Estimates from a network trained on simulations for materials that may not exist:

When NaSmTi2O6 [Pnma] is calculated with ML-HSE06 (remark: 4f levels left out), the predicted VBM–CBM gap is 4.11 eV. When Tl4ZnOS2 [P21/c] is calculated with ML-HSE06, the predicted VBM–CBM gap is 1.49 eV. When MoRhYO₆ [P2₁/c] is calculated with ML-HSE06, the predicted VBM–CBM gap is 2.16 eV. We ran ML-HSE06 on Mg₂CaS₃ [P-62m] and found that its predicted VBM–CBM gap is 3.68 eV. When Zn₄Mg₆La₂SO₁₂ [P6₃/mmc] is calculated with an ML model of an optimally tuned hybrid, the predicted VBM–CBM gap is 4.23 eV. When PtW₃Se₈ [P-6m2] is calculated with ML-G0W0 with spin-orbit coupling, the predicted VBM–CBM gap is 1.05 eV. We ran ML-HSE06 on Ni₂UO₁₀Nb₂ [C2/m] and found that its predicted VBM–CBM gap is 3.21 eV. We ran ML-HSE06+D3 on CdZn4Te4S [R3m] and found that its predicted VBM–CBM gap is 1.84 eV.